# Estimates from a network trained on simulations for known or invented materials

## orthorhombic EuHgMn2O6 (space group Pca2_1, orthorhombic)
ML-r2SCAN+U+rVV10 results
ferromagnetic stabilization energy relative to the lowest competing magnetic order: 3 meV per magnetic atom

## TlFe(BeO3)(NO3) (space group R3)
ML-r2SCAN+U+rVV10 results
ferromagnetic stabilization energy relative to the lowest competing magnetic order: -24 meV per magnetic atom